Estimated by a model fitted to DFT

estimated HSE06 run on theta-aluminum(III) oxide, In–Zn complex (In_Al–Zn_Al) finished: pair binding energy (energy released on pairing) for EF at the VBM = -0.01 eV